Estimated by a model fitted to DFT

compound, symmetry, case, theory, remark, result
HZO, #7, "(Co_i–Sr_Hf) defect complex, ordered alloy", surrogate DFT-HSE06, -, "E_b (neutral defects, > 0 is attractive) 5.55 eV"
alpha-alumina, #167, (F_i–Ta_Al) defect complex, estimated DFT-HSE06, -, "E_b ((Ta_Al–F_i) (q = +2) formed from Ta_Al (q = +2) + F_i (q = 0), > 0 is attractive) 0.28 eV"
HfO2, Pca21, N on O's site next to interstitial Be, ML-predicted DFT-HSE06, shallow levels aren't counted, (+5/+7) transition level above the valence band 0.83 eV
beta-gallium oxide, #12, vanadium at an interstitial site paired with a Mg-on-Ga substitution, surrogate DFT-HSE06, shallow levels aren't counted, (+1/+2) double donor level above the valence band 2.42 eV
bixbyite scandium oxide, #206, "La–vacancy pair moving on the Sc sublattice, -3 charge state", estimated DFT-r2SCAN, -, migration barrier 2.84 eV
anatase (titanium dioxide), -, vanadium at an interstitial site paired with a Br-on-O substitution, surrogate DFT-HSE06, -, "E_b (Fermi energy at mid-gap, > 0 is attractive) -0.3 eV"
silicon, -, (Ni_i–Cr_i) defect complex, ML-predicted DFT-HSE06, -, "E_b ((Cr_i–Ni_i) (q = +1) formed from Cr_i (q = +1) + Ni_i (q = 0), > 0 is attractive) 0.22 eV"
gallium nitride, -, (F_i–Y_Ga) defect complex, ML-DFT-HSE06, shallow levels aren't counted, (-1/0) acceptor level above the valence band 0.63 eV
tetragonal zirconia, #137, "Cl–vacancy pair moving on the O sublattice, +3 charge state", estimated DFT-HSE06, -, migration barrier 1.41 eV
Ge, Fd-3m, "Mo migration by the interstitial mechanism, diamond-cubic, charge +2", surrogate DFT-r2SCAN, -, migration barrier 0.99 eV
beta-silicon nitride, -, (Zr_Si–O_N) defect complex, ML-estimated DFT-HSE06, shallow levels aren't counted, (-3/-1) transition level above the valence band 4.64 eV
zincblende SiGe, -, "(Zn_Si–B_Si) defect complex, ordered alloy", surrogate DFT-HSE06, -, "E_b ((B_Si–Zn_Si) (q = -2) formed from B_Si (q = -1) + Zn_Si (q = -1), > 0 is attractive) -0.19 eV"
4H-silicon carbide, -, (F_C–Al_Si) defect complex, ML-DFT-HSE06, shallow levels aren't counted, (0/+2) transition level above the valence band 1.56 eV
quartz (silica), #154, (C_O–As_O) defect complex, surrogate DFT-HSE06, -, "E_b ((As_O–C_O) (q = +3) formed from As_O (q = +1) + C_O (q = +2), > 0 is attractive) 1.69 eV"
cubic yttrium oxide, #206, (V_O–Sc_Y) defect complex, ML-estimated DFT-HSE06, -, "E_b ((Sc_Y–V_O) (q = 0) formed from Sc_Y (q = 0) + V_O (q = 0), > 0 is attractive) 0.15 eV"
copper, -, Ca–vacancy pair moving on the Cu sublattice, ML-estimated DFT-r2SCAN, -, migration barrier 1 eV
zinc oxide, -, (Sc_Zn–Ag_Zn) defect complex, surrogate DFT-HSE06, -, "E_b (neutral defects, > 0 is attractive) 1.97 eV"
GaAs, F-43m, "Cl migration by the vacancy mechanism, zinc-blende, on As's site, paired with a vacancy of As, charge -1", ML-DFT-r2SCAN, -, migration barrier 2.71 eV
α-quartz germanium dioxide, -, (Hf_Ge–C_O) defect complex, surrogate DFT-HSE06, shallow levels aren't counted, (+1/+2) double donor level above the valence band 2.33 eV
hafnon (hafnium silicate), -, (Cu_i–La_Hf) defect complex, ML-DFT-HSE06, shallow levels aren't counted, (+1/+2) double donor level above the valence band 0.76 eV
bixbyite indium oxide, -, (Ti_In–N_O) defect complex, ML-DFT-HSE06, -, "E_b ((N_O–Ti_In) (q = +5) formed from N_O (q = +4) + Ti_In (q = +1), > 0 is attractive) -1.03 eV"
IGZO, #10, "(Sn_In–Si_Zn) defect complex, ordered alloy", estimated DFT-HSE06, -, "E_b (Fermi energy at the conduction band edge, > 0 is attractive) -0.65 eV"
diamond-cubic carbon, #227, "Pd–vacancy pair moving on the C sublattice, +2 charge state", estimated DFT-HSE06, -, migration barrier 8.47 eV
rhombohedral lithium tantalate, #161, "interstitial Zr diffusion, +2 charge state", ML-predicted DFT-r2SCAN, -, migration barrier 2 eV
gallium phosphide, -, (Y_Ga–Sr_Ga) defect complex, ML-predicted DFT-HSE06, shallow levels aren't counted, (0/+1) donor level above the valence band 0.1 eV
tetragonal strontium titanate, #140, (C_i–Ba_Sr) defect complex, ML-predicted DFT-HSE06, shallow levels aren't counted, (0/+1) donor level above the valence band 2.79 eV
zinc-blende InP, F-43m, Cd on In's site next to Ni on In's site, ML-predicted DFT-HSE06, shallow levels aren't counted, (-2/-1) double acceptor level below the conduction band 0.72 eV
rhombohedral lanthanum aluminate, -, (Ga_La–Ca_La) defect complex, ML-DFT-HSE06, -, "E_b ((Ca_La–Ga_La) (q = +1) formed from Ca_La (q = 0) + Ga_La (q = +1), > 0 is attractive) 0.41 eV"